Surrogate-model predictions

Crystal  Theory  Remark  Ideal work of separation [J/m^2]
Pt(111)/SrSi<sub>6</sub>N<sub>8</sub>(100) interface  ML-estimated r2SCAN+rVV10  this method failed a lab check: work of separation  2.46